crystal	space group	functional	result
BaIn4Se7	#31	ML-r2SCAN, without spin-orbit coupling, over all directions	electron band mass 0.246 mₑ
Sc3In2Al	#123	ML-r2SCAN	resistivity ρ at 300 K 22.0 μΩ-cm